ML estimates for known or invented materials (not simulated directly)

ML-HSE06 predicts that CsYZnSe3 (Cmcm) has an estimated electronic band gap of 3.09 eV.

ML-HSE06 predicts that orthorhombic Sc2SiS (Cmcm, #63) has an estimated electronic band gap of 0.00 eV.

ML-HSE06 gives monoclinic Cs2RbNa6V3Cl24 (P2_1/c, #14) an estimated electronic band gap of 1.61 eV.

ML-HSE06 gives tetragonal Li2SrGeO4 (lithium strontium germanate) (I-42m, #121) an estimated electronic band gap of 6.08 eV.

ML-HSE06 gives K3Cd2PaO6 (C2/m) an estimated electronic band gap of 4.01 eV.

ML-HSE06 gives monoclinic ordered Rb0.125Na0.875AlSnP2 (P2_1, #4) an estimated electronic band gap of 1.50 eV.

ML-HSE06 gives trigonal GeIBr (P3m1, #156) an estimated electronic band gap of 2.79 eV.

ML-HSE06 predicts that monoclinic Na3Mg2TaO6 (C2/m, #12) has an estimated electronic band gap of 6.06 eV.

ML-HSE06 gives tetragonal Rb2SnBr6 (rubidium hexabromostannate(IV)) (P4/mnc, #128) an estimated electronic band gap of 2.47 eV.

ML-HSEsol predicts that Rb8Sn11OsBr32 (C2/m) has an estimated electronic band gap of 2.07 eV.

ML-HSE06 gives ZnIn2Se4 (I-42m) an estimated electronic band gap of 1.78 eV.

ML-HSE06 predicts that rhombohedral Na3Nb3MoO12 (R-3, #148) has an estimated electronic band gap of 4.32 eV.

ML-HSE06 predicts that orthorhombic SrCuScO3 (Cmcm, #63) has an estimated electronic band gap of 3.66 eV.

ML-G0W0 with spin-orbit coupling predicts that Mg3CdSe4 (P-43m) has an estimated electronic band gap of 3.68 eV.

ML-HSE06 gives tetragonal Ba8FeTa6O24 (P4/mbm, #127) an estimated electronic band gap of 2.19 eV.

ML-HSE06 gives tetragonal MgBeSi2N4 (I-4, #82) an estimated electronic band gap of 4.70 eV.

ML-HSE06 predicts that Mg2CdSb2 (Ibca) has an estimated electronic band gap of 0.94 eV.

ML-HSE06 gives triclinic K3Ti2Cl9 (P1, #1) an estimated electronic band gap of 2.51 eV.

ML-HSE06 gives orthorhombic SrK2S2 (Pnma, #62) an estimated electronic band gap of 3.48 eV.

ML-GW (G₀W₀@r2SCAN) gives Li9Co2P7 (P6322) an estimated electronic band gap of 0.66 eV.

ML-G0W0 with spin-orbit coupling gives monoclinic Sr2GeO3 (P2_1/c, #14) an estimated electronic band gap of 4.68 eV.

ML-HSE06 predicts that monoclinic Ca3In2S6 (C2/m, #12) has an estimated electronic band gap of 2.53 eV.

ML-HSE06 gives orthorhombic ordered CsNa2As0.5P0.5 (Pmmn, #59) an estimated electronic band gap of 0.98 eV.

ML-HSE06 predicts that triclinic NaSrTaTiTeO8 (P-1, #2) has an estimated electronic band gap of 3.58 eV.

ML-HSE06 gives rhombohedral TaN2H2 (R-3m, #166) an estimated electronic band gap of 0.00 eV.

ML-HSE06 gives tetragonal Li6GaAg3B2P6 (I-42d, #122) an estimated electronic band gap of 1.43 eV.

ML-HSE06 predicts that triclinic La5Ta6MoO27 (P1, #1) has an estimated electronic band gap of 2.36 eV.

ML-DD-r2SCANH with spin-orbit coupling predicts that monoclinic Ag8TeWSe2O8 (Cc, #9) has an estimated electronic band gap of 1.60 eV.

ML-HSE06+D3 predicts that rhombohedral LuGaTeS2 (R-3m, #166) has an estimated electronic band gap of 1.98 eV.

ML-HSE06 predicts that Ti6S6I3N10Cl5 (P63/m) has an estimated electronic band gap of 1.39 eV.

ML-HSE06 predicts that tetragonal Mg2ZnF6 (P4_2/mnm, #136) has an estimated electronic band gap of 7.97 eV.

ML-HSEsol predicts that triclinic Sr3Sb2O6 (P-1, #2) has an estimated electronic band gap of 3.86 eV.